Every entry in this file is a machine-learned estimate of what the listed functional would return, not a calculated or measured result. Some random noise has been added.

Result for the Sn(100)/rock salt-type SrO(110) stack with 5.4 atoms/nm² of P between the layers (remark: not checked against measurements), surrogate r2SCAN level, film-substrate work of separation (including relaxation, with the impurity remaining on the surface where it is more stable): 0.85 J/m².
[surrogate HSE06] The pair binding energy (energy of the isolated neutral defects minus that of the neutral pair) for a pair of adjacent defects in Ga2O3 (C2/m) comprising Nb substituting for Ga and the Zr_Ga substitutional defect is about 0.2 eV.
The surrogate HSE06 result for the neutral binding energy (referenced to the two isolated neutral defects, positive if pairing is favoured) of a defect pair in monolayer MoSe2 with one Bi atom in place of a host Mo atom next to one Cl atom in place of a host Se atom is 1.92 eV.
The short answer is that the surrogate HSE06 interstitial trapping energy (energy before capture minus energy after, neutral charge states throughout) for germanium containing the O_i defect attached to a single Te4V defect is 0.6 eV.
Based on surrogate r2SCAN, the segregation energy (energy change on moving the dopant from inside the semiconductor to its most stable interface site) for a single S atom replacing Ge at the Ge(111) face beneath a layer of Ir2Si (Co2Si type) (remark: an idealized interface) is estimated at -2.05 eV.
Result for the Na_i defect at the interface that Si(110) forms with Y (remark: an idealized interface), surrogate r2SCAN level, energy of segregation (dopant at the optimal interface site minus dopant in the semiconductor): -3.1 eV.
The surrogate r2SCAN+rVV10 functional places the separation energy per unit area (after relaxation, impurity kept on the side that minimizes the energy) for Mo(110) on TaN-ended ε-Fe2N-type Ta2N(10-11) with an amount of N equivalent to 0.40 ML between them (remark: this method has passed no lab check, and failed one on pairs that react) at 3.2 J/m².
The binding energy (cost of moving the two defects far apart, all species neutral) that surrogate HSE06 assigns to the Mn adatom immediately neighbouring one Al atom adsorbed on the sheet in monolayer WSe2 is 2.4 eV.
For the nearest-neighbour pair of F on the Si sublattice and a single Zn interstitial in SiGe, ordered as zinc blende (the real alloy is random), the neutral-state binding energy at the surrogate HSE06 level of theory is 3.9 eV.
Surrogate HSE06 predicts the total binding energy for a complex of one vacancy and one Al and two Sn on adjoining lattice sites in germanium (remark: all defects neutral) to be about 1.79 eV.
Turning to the Mn interstitial at the interface between IrGa and Si(111) (remark: an idealized interface), the surrogate r2SCAN segregation energy amounts to -1.9 eV.
Applied to As on the Se sublattice next to a single Mg atom replacing Mo in monolayer MoSe2, surrogate HSE06 gives the association energy (energy released on pairing, with all species neutral) as 1.0 eV.
Surrogate r2SCAN+rVV10 predicts the work of separation (relaxed separated slabs minus the joined interface, per unit area, with the impurity on its preferred side) for Pd(111) on ZnO(10-10) (wurtzite structure) with Cl at a dose of 9.9e14 cm^-2 between them (remark: this method failed a lab check: a work of adhesion's change between two substrates) to be 0.6 J/m2.
The predicted binding energy for Sb occupying one O site and vanadium occupying one Cu site on neighbouring sites in cuprite Cu2O (remark: all defects neutral), using surrogate HSE06, is 0.9 eV.
With the surrogate r2SCAN functional, the relaxed separation work (lower of the values for leaving the impurity on the film or on the substrate) for OsO2(110) (rutile structure) covered first with O at an areal density of 10.0 nm^-2 and then with TiN(001) (remark: not checked against measurements) works out to about 1.1 J/m2.
Note that the surrogate HSE06 binding energy (drop in energy from two distant neutral defects to one neutral pair) for the nearest-neighbour pair of the Pd interstitial and one Ta atom in an interstitial position in Sc2O3 (Ia-3) is 1.45 eV.
Based on surrogate HSE06, the pair binding energy (neutral charge states, negative if unbound) for a pair of adjacent defects in Al2O3 (R-3c) comprising the Pd_Al substitutional defect and Cl occupying one O site is estimated at 1.7 eV.
Next is the Re(0001)-on-monoclinic tungsten trioxide-type WO3(010) interface carrying 9.0e14 atoms/cm² of Al (remark: not checked against measurements), where surrogate r2SCAN puts the relaxed film-substrate work of separation at about 1.9 J/m2.
